Q: What does ML-r²SCAN with HSE06 band edges give for the O-terminated diamond (110)–Nb4N5 interface (remark: this method failed a lab check)?
A: The electron barrier is 3.44 eV.

Q: What does ML-r²SCAN with HSE06 band edges give for the CdS (000-1)–LaIr2 interface (remark: this method failed a lab check)?
A: The electron barrier is 0.02 eV.

Task: estimate the ML-r²SCAN with HSE06 band edges result for Ta on α-Ga2O3(11-20) (remark: this method failed a lab check).
Answer: electron barrier 0.30 eV

Q: What does ML-r²SCAN with HSE06 band edges give for the c-BN (001)–TaNi2Ga interface (remark: this method failed a lab check)?
A: The electron barrier is 3.07 eV.

Q: What does ML-r²SCAN with HSE06 band edges give for the 6H-SiC (0001)–Ta2AlC interface (remark: this method failed a lab check)?
A: The electron barrier is 0.00 eV.

Task: estimate the ML-r²SCAN with HSE06 band edges result for the InGaP2 (001)–ScGa2 interface (remark: this method failed a lab check).
Answer: electron barrier 0.65 eV

Q: What does ML-r²SCAN with HSE06 band edges give for the N-terminated diamond (001)–NiSi interface (remark: this method failed a lab check)?
A: The electron barrier is 3.14 eV.

Task: estimate the ML-r²SCAN with HSE06 band edges result for the Ge (111)–PdGa interface (remark: this method failed a lab check).
Answer: electron barrier 0.65 eV